Surrogate-model predictions

With surrogate r2SCAN+rVV10, we obtain for InAs(110) (F-43m) on PtS(100) (P42/mmc) a work of separation of 1.2 J/m2.

With surrogate r2SCAN+rVV10, we obtain for NbSe3(10-1) (P21/m) on RbI(100) (Fm-3m) (remark: this method failed a lab check: work of separation) a work of separation of 0.2 J/m2.

Calculations on Ca4As2O(001) (I4/mmm) on Bi12GeO20(100) (I23) with surrogate r2SCAN+rVV10 yield a work of separation of 1.1 J/m2.

Calculations on CaTiO3(100) (Pnma) on Si(110) (Fd-3m) with surrogate r2SCAN+rVV10 yield a work of separation of 2 J/m2.